Machine-learning estimates for known or invented materials (not first-principles results)

[ML-r2SCAN+rVV10] amorphous Mg16S35Te49 (remark: a learned potential made the glass): Young's modulus = 24.0 GPa
[ML-r2SCAN+rVV10] a-Al2O3-SiO2-Nb2O5 (molar ratio 58.6:27.6:13.8) (remark: a learned potential made the glass): Young's modulus = 125 GPa
[ML-r2SCAN+rVV10] a-Zr0.73Bi0.27O1.68N0.13 (remark: a learned potential made the glass): Young's modulus = 108 GPa
[ML-r2SCAN+rVV10] amorphous Si46Zr24La21Ti9 oxide (remark: a learned potential made the glass): Young's modulus = 84 GPa